Estimates for ideal, clean interfaces

Task: estimate the surrogate r²SCAN+rVV10 result for the RuB<sub>2</sub> (001)/BeF<sub>2</sub> (10-11) interface (remark: this method failed a lab check: work of separation).
Answer: work per unit area to separate the interface into two free surfaces 0.94 J m-2

Task: estimate the surrogate r²SCAN+rVV10 result for the Pt (001)–Mo<sub>2</sub>B (101) interface (remark: this method has passed no lab check, and failed one on pairs that react).
Answer: reversible work per unit area to separate the interface into two free surfaces 5.44 J m-2

Q: What does surrogate r²SCAN+rVV10 give for the AuZn (110)/CaTiO<sub>3</sub> (100) interface (remark: this method failed a lab check: work of separation)?
A: The work per unit area to separate the interface into two free surfaces is 1.06 J m-2.

Task: estimate the surrogate r²SCAN+rVV10 result for the Ta<sub>4</sub>N<sub>5</sub> (100)/BeO (11-20) interface (remark: this method failed a lab check: work of separation).
Answer: work per unit area to separate the interface into two free surfaces 1.33 J m-2

Task: estimate the surrogate r²SCAN+rVV10 result for P63/mmc Dy(0001) on Pm-3m YbHg(111).
Answer: work per unit area to separate the interface into two free surfaces 1.92 J m-2

Task: estimate the surrogate r²SCAN+rVV10 result for the Na (110)/SrMg<sub>2</sub>N<sub>2</sub> (10-11) interface (remark: this method failed a lab check: work of separation).
Answer: work per unit area to separate the interface into two free surfaces 0.44 J m-2

Task: estimate the surrogate r²SCAN+rVV10 result for the ScS (100)/c-BN (110) interface (remark: this method failed a lab check: work of separation).
Answer: work per unit area to separate the interface into two free surfaces 1.47 J m-2

Task: estimate the surrogate r²SCAN+rVV10 result for I41md NbAs(101) on Cmcm VB(111).
Answer: work per unit area to separate the interface into two free surfaces 3.49 J m-2

Q: What does surrogate r²SCAN+rVV10 give for P6/mmm ThNi2(10-10) on C2/m NbSb2(001)?
A: The work per unit area to separate the interface into two free surfaces is 3.86 J m-2.

Q: What does surrogate r²SCAN+rVV10 give for the MgAg (100)/BaMg<sub>2</sub>P<sub>2</sub> (0001) interface (remark: this method failed a lab check: work of separation)?
A: The work per unit area to separate the interface into two free surfaces is 1.19 J m-2.

Q: What does surrogate r²SCAN+rVV10 give for the WSi<sub>2</sub> (001)/AlTaO<sub>4</sub> (010) interface (remark: this method failed a lab check: work of separation)?
A: The work per unit area to separate the interface into two free surfaces is 1.87 J m-2.

Q: What does surrogate r²SCAN+rVV10 give for the TiRu (111)/ZrSiSe (001) interface?
A: The work per unit area to separate the interface into two free surfaces is 2.23 J m-2.

Task: estimate the surrogate r²SCAN+rVV10 result for P21/c LaVO4(010) on I-42d CdGeAs2(110).
Answer: work per unit area to separate the interface into two free surfaces 0.72 J m-2

Task: estimate the surrogate r²SCAN+rVV10 result for the Ni<sub>3</sub>S<sub>2</sub> (10-11)/CoSi<sub>2</sub> (110) interface.
Answer: work per unit area to separate the interface into two free surfaces 1.95 J m-2

Task: estimate the surrogate r²SCAN+rVV10 result for Fm-3m Rh(110) on Fm-3m Xe(111) (remark: this method failed a lab check: work of separation).
Answer: work per unit area to separate the interface into two free surfaces 0.36 J m-2

Task: estimate the surrogate r²SCAN+rVV10 result for the InSb (111)A/GaPO<sub>4</sub> (0001) interface.
Answer: work per unit area to separate the interface into two free surfaces 1.48 J m-2

Task: estimate the surrogate r²SCAN+rVV10 result for the SmRh (110)/Cu<sub>2</sub>O (110) interface (remark: this method failed a lab check: work of separation).
Answer: work per unit area to separate the interface into two free surfaces 2.82 J m-2

Task: estimate the surrogate r²SCAN+rVV10 result for the Cu<sub>2</sub>O (111)/Bi<sub>2</sub>Te<sub>3</sub> (0001) interface.
Answer: work per unit area to separate the interface into two free surfaces 0.62 J m-2

Task: estimate the surrogate r²SCAN+rVV10 result for the Ni<sub>3</sub>C (10-14)/Sr<sub>4</sub>P<sub>2</sub>O (001) interface (remark: this method failed a lab check: work of separation).
Answer: work per unit area to separate the interface into two free surfaces 2.3 J m-2

Q: What does surrogate r²SCAN+rVV10 give for the Hf (10-11)/KLaO<sub>2</sub> (0001) interface (remark: this method failed a lab check: work of separation)?
A: The work per unit area to separate the interface into two free surfaces is 0.35 J m-2.

Task: estimate the surrogate r²SCAN+rVV10 result for Fm-3m YH2(111) on I4/mmm TiAl3(001).
Answer: work per unit area to separate the interface into two free surfaces 1.99 J m-2

Q: What does surrogate r²SCAN+rVV10 give for the Ge<sub>2</sub>As<sub>2</sub>Te<sub>5</sub> (0001)/Pd<sub>3</sub>P<sub>2</sub>S<sub>8</sub> (0001) interface?
A: The work per unit area to separate the interface into two free surfaces is 0.17 J m-2.

Task: estimate the surrogate r²SCAN+rVV10 result for the ZnSnF<sub>6</sub> (01-12)/MgNb<sub>2</sub>O<sub>6</sub> (100) interface.
Answer: work per unit area to separate the interface into two free surfaces 0.67 J m-2

Q: What does surrogate r²SCAN+rVV10 give for Pnma Sr3GeO(010) on I41/a CaWO4(001)?
A: The work per unit area to separate the interface into two free surfaces is 1.05 J m-2.